Machine-learning estimates, not calculations

## monoclinic HfO2, complex of P at a site normally held by Hf and an extra Ni atom between lattice sites at nearest-neighbour separation
ML-estimated HSE06 results
binding energy (positive if they attract) (P_Hf(-1) + Ni_i(0) → P_Hf–Ni_i(-1)): 1.42 eV

## wurtzite GaN (P63mc), first-neighbour pair formed by one F atom in an interstitial position and the Fe_i defect
ML-predicted HSE06 results
remark: shallow levels aren't counted
ε(+1/0) measured down from the conduction band edge: 1.71 eV

## 4H-SiC, interstitial C next to interstitial Ni
surrogate HSE06 results
association energy for C_i(0) + Ni_i(0) → C_i–Ni_i(0): 1.6 eV